# Estimates from a network trained on simulations for materials that may not exist (not first-principles results)

When Au₂PdAl (space group P4/mmm) is calculated with ML-r²SCAN, the interband ε2 (1.25 eV) is 14.6. When Nb₂Tl₉Te (space group P4/mmm) is calculated with ML-r²SCAN, the reflectance (550 nm) is 60.8 %. When HoCu3GePd17 (space group P4mm) is calculated with ML-r²SCAN, the mean interband ε2 from 800 to 2500 nm is 50.3. We ran ML-r²SCAN+rVV10 on germanium monoselenide (space group P3m1) and found that its vibrational free energy (50 K) is 24.1 meV/atom.